Predictions of a model fitted to DFT.

We ran ML-r2SCAN+rVV10 on orthorhombic GdAlO$_{3}$(110) on a trigonal Ge$_{2}$As$_{2}$Te$_{5}$(0001) substrate (remark: this method failed a lab check) and found that its work of separation per unit area is 0.4 J/m^2.
When cubic TiRu(110) on a cubic NaH(100) substrate, lattice match 2 is calculated with ML-r2SCAN+rVV10 (remark: this method failed a lab check), the work of separation per unit area is 1.1 J/m^2.
We ran ML-r2SCAN+rVV10 on cubic CoSi$_{2}$(110) on a cubic GaP(111)B substrate (remark: this method failed a lab check) and found that its work of separation per unit area is 2.1 J/m^2.
When Pm-3m NbO(100) on Cmcm ZrSi2(021) is calculated with ML-r2SCAN+rVV10 (remark: this method failed a lab check), the work of separation per unit area is 3.3 J/m^2.